Estimates for ideal, clean interfaces

## cubic SrHg(111) grown on rhombohedral LiCoO₂(0001)
surrogate r2SCAN+rVV10 results
remark: this method failed a lab check: work of separation
work of separation per unit area: 1.48 J m-2